Every entry in this file is a machine-learned estimate of what the listed functional would return, not a calculated or measured result. Some random noise has been added.

Our ML-predicted HSE06 estimate of the defect-pair binding energy (all species neutral, positive for attraction) for Ge containing an extra Zn atom between lattice sites and one C atom in an interstitial position as nearest neighbours is 1.96 eV.
The table lists the ML-predicted HSE06 binding energy (cost of moving the two defects far apart, all species neutral) for SiGe, ordered as zinc blende (the real alloy is random) containing the Fe-on-Ge substitution and the B-on-Si substitution as nearest neighbours as 0.2 eV.
The predicted pairing energy (isolated neutral defects minus neutral pair, positive if bound) for the 1NN complex of an interstitial O atom with Fe on a host lattice site in germanium, using ML-predicted HSE06, is about 0.70 eV.
Estimated neutral-pair binding energy for substitutional Ti on the Si site next to an extra Zn atom between lattice sites in Si (Fd-3m) (ML-predicted HSE06): 3.1 eV.
Question: For interstitial Nb trapped by the Al2V cluster in Si, what is the neutral-interstitial binding energy in ML-predicted HSE06? Answer: 2.10 eV.
ML-predicted HSE06 predicts the total binding energy for a vacancy whose nearest neighbours include two Se and one In in Si (Fd-3m) (remark: all defects neutral) to be about 7.0 eV.
ML-predicted HSE06 | the Sb-on-Ge substitution paired with the Al-on-Ge substitution at nearest-neighbour distance in Ge (Fd-3m) | pair binding strength (energy by which the neutral pair lies below its separate neutral constituents) | 1.3 eV
